Estimated by a model fitted to DFT

film of antiperovskite Ti3AlC(100) on hexagonal BeO(10-10)
functional: ML-estimated r2SCAN+rVV10
remark: this method failed a lab check: work of separation
ideal work of separation (W_sep): 1.76 J/m²

film of cubic YZn(111) on tetragonal Ni3P(101)
functional: ML-estimated r2SCAN+rVV10
ideal work of separation (W_sep): 3.57 J/m²

film of C15 LuIr2(100) on PbFCl-type LaSF(001)
functional: ML-estimated r2SCAN+rVV10
remark: this method failed a lab check: work of separation
ideal work of separation (W_sep): 1.64 J/m²

Fd-3m YNi2(100) on P213 PtAl(110)
functional: ML-estimated r2SCAN+rVV10
ideal work of separation (W_sep): 3.3 J/m²

film of orthorhombic CaTi2O4(001) on rhombohedral GaBO3(10-11)
functional: ML-estimated r2SCAN+rVV10
remark: this method failed a lab check: work of separation
ideal work of separation (W_sep): 2.09 J/m²

film of cubic YZn(110) on hexagonal CdSe(11-20)
functional: ML-estimated r2SCAN+rVV10
remark: this method failed a lab check: work of separation
ideal work of separation (W_sep): 1.75 J/m²

film of hexagonal YB2(10-11) on fcc Pt(111)
functional: ML-estimated r2SCAN+rVV10
ideal work of separation (W_sep): 4.2 J/m²

film of fcc Pd(111) on rhombohedral Sb2Te3(0001)
functional: ML-estimated r2SCAN+rVV10
remark: this method failed a lab check: work of separation
ideal work of separation (W_sep): 1.75 J/m²